Formula, Symmetry, Functional, Birefringence magnitude
Fe(NH3)2Co2O4, C2/c, ML-HSE06, 0.125
KZnF3 (potassium zinc fluoride), "Pm-3m, no. 221", ML-HSE06, 0.000
cubic double perovskite Sr2CaWO6, -, ML-HSE06, 0.002
Pa2Ga2Cu2Hg4S13, "P2/m, no. 10", ML-r²SCAN, 0.372
RaCa3Rh12Pb3O25, C2, ML-r²SCAN, 0.299
MgTi4O8 (magnesium titanium oxide), "P1, no. 1", ML-HSE06, 0.294
BaNa2SnS4 (barium sodium tin sulfide), "P3_121, no. 152", ML-r²SCAN, 0.015
Sr2GeO3, "Cc, no. 9", ML-HSE06, 0.065
B4HN5, P21/c, "ML-r²SCAN, of the electrons alone, at long wavelengths", 0.330
SrCaTiS2O2, "R3, no. 146", ML-r²SCAN, 0.191
Bi4Te3S3, "Pmc2_1, no. 26", ML-HSE06, 0.953
YGaO3 (yttrium gallium oxide), "Pnma, no. 62", ML-r²SCAN+U and HSE06, 0.032
K2CoFe(CN)6, "Cmme, no. 67", ML-HSE06, 0.037
NaVO3 (sodium metavanadate), "Pbcn, no. 60", "ML-r²SCAN, of the electrons alone, at long wavelengths", 0.192
Ag2BeSiSe4, "I-4, no. 82", ML-HSE06, 0.075
RbAg2FeAs2O8, P-3, ML-r²SCAN+U and HSE06, 0.046
SrCN2 (strontium cyanamide), "P6_3/mmc, no. 194", ML-HSE06, 0.357
Sr2MnP2 (strontium manganese phosphide), "I4/mmm, no. 139", ML-HSE06, 0.120
Ba3(AsO4)2 (barium arsenate), "R-3m, no. 166", "ML-r²SCAN, of the electrons alone, at long wavelengths", 0.016
Sr2B6Mo4S5O18, "P-1, no. 2", ML-HSE06, 0.239
Rb2NaNiF6, I4/mmm, ML-HSE06, 0.033
BaHg4Pb3S8, P21/m, ML-HSE06, 0.163
CoSbO4, "I4_1md, no. 109", ML-r²SCAN, 0.189
MnNb2RuO8 (manganese niobium ruthenium oxide), "P-3, no. 147", ML-HSE06, 0.055
InAsS3, "Pnma, no. 62", ML-r²SCAN and r²SCAN+rVV10, 0.459
MgAs2O4, "Fd-3m, no. 227", ML-HSE06, 0.011
CuFe2AlSe4 (copper iron aluminum selenide), "I-42m, no. 121", ML-r²SCAN+U and PBEsol+U, 0.040
RbSrAs (rubidium strontium arsenide), "P4/nmm, no. 129", ML-r²SCAN and r²SCAN+rVV10, 0.082
BaLa2MgO5 (barium lanthanum magnesium oxide), "Immm, no. 71", ML-r²SCAN, 0.039
K3Hg2Cl2F5, I4/mmm, ML-r²SCAN, 0.092
Na2BaW2O8 (sodium barium tungsten oxide), "R-3m, no. 166", ML-HSE06, 0.017
Cs2SrCo3O6F6, "R3m, no. 160", ML-r²SCAN+U+rVV10 and HSE06, 0.387